ML estimates for materials that may not exist (not simulated directly).

At the ML-r²SCAN level, Y<sub>2</sub>P<sub>4</sub>O<sub>13</sub> (space group #15) (at 300 K) shows a median mean free path (MFP) of heat-conducting phonons of 24.3 nm.

At the ML-r²SCAN level, Tl<sub>7</sub>AlTe<sub>12</sub> (space group #2) (at 300 K) shows a median mean free path (MFP) of heat-conducting phonons of 4.3 nm.

According to ML-r2SCAN+rVV10, TiAg<sub>2</sub>SnSe<sub>2</sub>S<sub>2</sub> (space group #14) (at 300 K) has a median mean free path (MFP) of heat-conducting phonons of 6.4 nm.

At the ML-r²SCAN level, Han blue (BaCuSi<sub>4</sub>O<sub>10</sub>) (at 300 K) shows a median mean free path (MFP) of heat-conducting phonons of 1.67 nm.

According to ML-r²SCAN, Na<sub>2</sub>Cu<sub>2</sub>SeO<sub>6</sub> (space group #12) (at 300 K) has a median mean free path (MFP) of heat-conducting phonons of 27.0 nm.

According to ML-r²SCAN, Li<sub>2</sub>KBS<sub>4</sub> (space group #82) (at 300 K) has a median mean free path (MFP) of heat-conducting phonons of 10.1 nm.

At the ML-r2SCAN+U level, ZnCo2BiO6 (space group P1) (at 300 K) shows a median mean free path (MFP) of heat-conducting phonons of 48 nm.

According to ML-r2SCAN+rVV10, ReP<sub>2</sub>O<sub>6</sub>F<sub>2</sub> (space group #147) (at 300 K) has a median mean free path (MFP) of heat-conducting phonons of 21.5 nm.